Estimated by a model fitted to DFT

cubic SrMg(100) on a tetragonal CoGa3(001) substrate; surrogate r2SCAN+rVV10; work of separation: 2.48 J/m²
tetragonal Cu2S(100) on a tetragonal Si3Ge(112) [diamond structure (110)] substrate; surrogate r2SCAN+rVV10; work of separation: 1.15 J/m²
cubic TiIr3(111) on a fcc Cu(110) substrate; surrogate r2SCAN+rVV10; work of separation: 3.65 J/m²
hexagonal Co(0001) on an orthorhombic Pd2B(110) substrate; surrogate r2SCAN+rVV10; work of separation: 2.88 J/m²
bcc Nb(110) on a hexagonal NiAs(10-11) substrate; surrogate r2SCAN+rVV10; work of separation: 3.98 J/m²
P-3m1 Ba3MgNb2O9(11-20) on Fd-3m ZnAl2S4(110); surrogate r2SCAN+rVV10; work of separation: 1.13 J/m²
trigonal SnS2(0001) on a cubic Ge(111) substrate; surrogate r2SCAN+rVV10; work of separation: 0.45 J/m²
P42/mnm MgF2(110) on Fddd BaAu2P4(011); surrogate r2SCAN+rVV10; work of separation: 0.51 J/m²
orthorhombic Zn2SnO4(101) [spinel (111)] on a monoclinic V2O5(001) substrate; surrogate r2SCAN+rVV10; work of separation: 0.55 J/m²
tetragonal MgF2(110) on a trigonal CaO2H2(0001) substrate; surrogate r2SCAN+rVV10; work of separation: 0.34 J/m²
R-3m PtCoO2(11-20) on Pmc21 ScAlN2(100) [wurtzite (11-20)]; surrogate r2SCAN+rVV10 (remark: this method failed a lab check: work of separation); work of separation: 2.13 J/m²
tetragonal MoO2(100) on a CsCl-type NdHg(100) substrate; surrogate r2SCAN+rVV10; work of separation: 3.23 J/m²
perovskite LaLuO3(100) on a tetragonal CuBSe2(101) substrate; surrogate r2SCAN+rVV10; work of separation: 1.1 J/m²
trigonal La2O2Se(0001) on a cubic SrF2(111) substrate; surrogate r2SCAN+rVV10; work of separation: 1.31 J/m²
β-Ta2N(0001) on a cubic TbHg(111) substrate; surrogate r2SCAN+rVV10; work of separation: 3.66 J/m²
tetragonal HfSiS(001) on an orthorhombic NiGe(001) substrate; surrogate r2SCAN+rVV10; work of separation: 0.92 J/m²
fcc Rh(110) on a cubic LaRh2(100) substrate; surrogate r2SCAN+rVV10; work of separation: 4.02 J/m²
cubic ScAl3(110) on a fcc Cu(110) substrate; surrogate r2SCAN+rVV10; work of separation: 3.11 J/m²
Fm-3m Cu(100) on Pnma PdSi(011); surrogate r2SCAN+rVV10; work of separation: 2.75 J/m²
monoclinic Zn2V2O7(110) on a trigonal MgO2H2(0001) substrate; surrogate r2SCAN+rVV10; work of separation: 0.5 J/m²
I4/mmm TaNi2(110) on Pnnm NiSb2(010); surrogate r2SCAN+rVV10; work of separation: 2.57 J/m²
P-3m1 CaMg2As2(0001) on Pm-3m LaAlO3(110); surrogate r2SCAN+rVV10; work of separation: 1.07 J/m²
pyrochlore Bi2Ru2O7(111) on a Td-WTe2(001) substrate; surrogate r2SCAN+rVV10; work of separation: 0.69 J/m²
tetragonal Mo5Si3(100) on a tetragonal Ba2PbO4(001) substrate; surrogate r2SCAN+rVV10 (remark: this method failed a lab check: work of separation); work of separation: 3.1 J/m²
tetragonal LaCuOSe(102) on a cubic TiPtGe(110) substrate; surrogate r2SCAN+rVV10; work of separation: 1.78 J/m²
hexagonal Sr(10-11) on a hexagonal NbB2(10-11) substrate; surrogate r2SCAN+rVV10; work of separation: 1.96 J/m²
Fe(110) bonded to BaO(110) (rock salt type); surrogate r2SCAN+rVV10 (remark: this method failed a lab check: a work of adhesion's change between two substrates); work of separation: 1.27 J/m²
Ce(001) bonded to HfO2(−111) (baddeleyite structure); surrogate r2SCAN+rVV10 (remark: this method failed a lab check: a work of adhesion's change between two substrates); work of separation: 1.83 J/m²
hexagonal Ti2AlC(0001) on a hexagonal BeO(10-10) substrate; surrogate r2SCAN+rVV10 (remark: this method failed a lab check: work of separation); work of separation: 1.8 J/m²
NiAl(110) bonded to YVO4(100) (zircon type); surrogate r2SCAN+rVV10 (remark: this method failed a lab check: a work of adhesion's change between two substrates); work of separation: 0.75 J/m²
rhombohedral MoB2(10-14) on an α-Ti3SiC2(0001) substrate; surrogate r2SCAN+rVV10; work of separation: 4.81 J/m²
hexagonal TaB2(10-12) on a cubic SnF3(100) substrate; surrogate r2SCAN+rVV10 (remark: this method failed a lab check: work of separation); work of separation: 2.63 J/m²